The room-temperature ML-estimated elastic constant C11 for Ga0.7Al0.3O1.01 is approximately 157 GPa.
Zn2.1Cd0.9As2 is described by an ML-estimated elastic constant C11 of 140 gigapascals.
Datasheet — F2
ML-estimated elastic constant C11 ........ 4.85 GPa
Exercise 4. Use the fact that the ML-estimated elastic constant C11 of LiTiCo is 144 GPa.